Predictions of a model fitted to DFT for possibly hypothetical materials:

ML-DFT-r2SCAN predicts that TbAlWO6 in No. 149 has an ion-clamped dielectric constant of 4.26.

ML-DFT-HSE06 predicts that Al3AsSe3 in No. 8 has an ion-clamped dielectric constant of 6.02.

ML-DFT-HSE06 gives CaFe2(PO4)2 in P21/c an ion-clamped dielectric constant of 2.86.

ML-DFT-r2SCAN predicts that LiBa3LaTeO8 in No. 63 has a r2SCAN electronic dielectric constant of 3.84.

ML-DFT-HSE06 predicts that Sr6Zn7F26 in No. 12 has an ion-clamped dielectric constant of 2.18.

ML-HSE06, on the structure from r2SCAN+rVV10 gives CuInSeS in No. 24 an ε∞ (HSE06) of 8.2.

ML-DFT-HSE06 predicts that Sr4P2Se in Fd-3m has an ion-clamped dielectric constant of 4.57.

ML-DFT-r2SCAN gives Cs32Ca8H32S7O in No. 4 a r2SCAN electronic dielectric constant of 3.08.

ML-DFT-HSE06 gives CdMnO3 in No. 167 an ion-clamped dielectric constant of 7.31.

ML-r2SCAN and r2SCAN+rVV10 gives CuSb2F8 in No. 12 an ion-clamped dielectric constant of 2.89.

ML-r2SCAN and r2SCAN+rVV10 gives MoS4 in No. 10 an ion-clamped dielectric constant of 7.92.

ML-DFT-r2SCAN predicts that C5H4CuO4 in No. 92 has an ion-clamped dielectric constant of 3.03.

ML-r2SCANh predicts that Mg2W3O8 in No. 8 has an ion-clamped dielectric constant of 5.11.

ML-DFT-HSE06 predicts that Gd4Mg3N2O14 in No. 147 has an ion-clamped dielectric constant of 3.56.

ML-DFT-HSE06 gives Ca3Ge2Pb4O13 in R3 an ion-clamped dielectric constant of 4.46.

ML-HSEsol predicts that ordered GaSb0.5P0.5 in No. 115 has an ion-clamped dielectric constant of 11.6.

ML-DFT-r2SCAN predicts that LiIn2GaAs2Te2 in No. 115 has a r2SCAN electronic dielectric constant of 9.2.

ML-DFT-r2SCAN predicts that Li3BiTe3 in R-3 has a r2SCAN electronic dielectric constant of 8.5.

ML-r2SCAN and r2SCAN+rVV10 gives GaCrSe3 in No. 160 an ion-clamped dielectric constant of 9.1.

ML-HSE06, on the structure from r2SCAN gives NaSnF3 in No. 161 an ε∞ (HSE06) of 2.50.

ML-DFT-HSE06 predicts that ZnNb2O2F8 in No. 2 has an ion-clamped dielectric constant of 2.52.

ML-DFT-r2SCAN gives K2SeI6 in No. 14 an ion-clamped dielectric constant of 5.70.

ML-DFT-r2SCAN predicts that KAl2(PO4)2F·4H2O in No. 32 has a r2SCAN electronic dielectric constant of 2.35.

ML-DFT-HSE06 gives PbTi3O8 in No. 121 an ion-clamped dielectric constant of 5.80.